# Surrogate-model predictions (not calculations)

We ran ML-HSE06+D3 on tetragonal Cu2HgGeTe2S2 (I-4, tetragonal) and found that its estimated electronic band gap is 0.80 eV. When monoclinic Cu2Se3Sr (Pm, monoclinic) is calculated with ML-HSE06, the estimated electronic band gap is 0.00 eV. When Sc3SbO4Cl4 (Pmm2) is calculated with ML-HSE06, the estimated electronic band gap is 4.40 eV. We ran ML-DD-r²SCANH with spin-orbit coupling on cubic Ra3WO6 (Fm-3m, cubic) and found that its estimated electronic band gap is 4.71 eV. We ran ML-HSE06 on monoclinic Re11TaF36 (C2, monoclinic) and found that its estimated electronic band gap is 1.73 eV. We ran ML-HSE06 on Ca4Ta3VS12 (P-3m1) and found that its estimated electronic band gap is 0.00 eV. When monoclinic BaAs2O4 (Cc, monoclinic) is calculated with ML-HSE06, the estimated electronic band gap is 4.87 eV. We ran ML-GW (G0W0@r²SCAN) on rhombohedral Ba2Bi2ZnW2O12 (R-3, rhombohedral) and found that its estimated electronic band gap is 4.12 eV. We ran ML-HSE06 on monoclinic Pr5Ir2O12 (C2/m, monoclinic) (remark: 4f levels left out) and found that its estimated electronic band gap is 1.01 eV. We ran ML-HSE06 on monoclinic NiW2O7 (P21, monoclinic) and found that its estimated electronic band gap is 3.35 eV. We ran ML-DD-r²SCANH with spin-orbit coupling on triclinic CaY2Si3O10 (P-1, triclinic) and found that its estimated electronic band gap is 8.72 eV. We ran ML-HSE06 on orthorhombic NaW2O2Br6 (Imm2, orthorhombic) and found that its estimated electronic band gap is 0.39 eV. We ran ML-HSE06 on BaPdSc2O6 (P-31m) and found that its estimated electronic band gap is 3.79 eV. When BiBS3O12 (P21) is calculated with ML-G0W0 with spin-orbit coupling, the estimated electronic band gap is 7.33 eV. When tetragonal Mg3Zn3Sb2Br4Cl2 (P4/mmm, tetragonal) is calculated with ML-HSE06, the estimated electronic band gap is 1.20 eV. When trigonal Ba5Bi2Te2S6 (P-3m1, trigonal) is calculated with ML-HSE06, the estimated electronic band gap is 1.38 eV. When monoclinic PdTcO3 (P21/m, monoclinic) is calculated with ML-HSE06+D3, the estimated electronic band gap is 1.39 eV. When orthorhombic Sr3GdNi2S8 (Amm2, orthorhombic) is calculated with ML-HSE06, the estimated electronic band gap is 0.00 eV. We ran ML-HSE06 on Mn4FeNi2Sn2O13 (P212121) and found that its estimated electronic band gap is 1.83 eV. When Cs3GaO3 (P21/c) is calculated with ML-HSE06, the estimated electronic band gap is 4.12 eV. When triclinic MnAl2SeS3 (P1, triclinic) is calculated with ML-HSE06, the estimated electronic band gap is 3.73 eV. When monoclinic Pt2S3 (C2/m, monoclinic) is calculated with ML-HSE06, the estimated electronic band gap is 0.04 eV. When AgSb2 (P21/c) is calculated with ML-HSE06, the estimated electronic band gap is 0.51 eV. When monoclinic Pd35Rh6Au4 (C2/m, monoclinic) is calculated with ML-HSE06, the estimated electronic band gap is 0.00 eV. When monoclinic Tl2CoBr4 (P21/m, monoclinic) is calculated with ML-HSE06, the estimated electronic band gap is 3.62 eV. When orthorhombic Ba2Au3Al (Pcca, orthorhombic) is calculated with ML-HSE06, the estimated electronic band gap is 0.00 eV. When monoclinic SrSmCrRuO6 (P2/c, monoclinic) is calculated with ML-HSE06 (remark: 4f levels left out), the estimated electronic band gap is 1.79 eV. We ran ML-HSE06 on monoclinic C16H14N2O4Be (C2/c, monoclinic) and found that its estimated electronic band gap is 3.70 eV. When Ba3Al2HfO8 (P-3m1) is calculated with ML-HSE06, the estimated electronic band gap is 5.62 eV. When As2O5 (P4mm) is calculated with ML-HSE06, the estimated electronic band gap is 2.99 eV. When monoclinic Eu2OCl3 (C2/m, monoclinic) is calculated with ML-HSE06, the estimated electronic band gap is 0.05 eV. We ran ML-HSE06 on C8H8ClTaO2 (P21) and found that its estimated electronic band gap is 3.62 eV.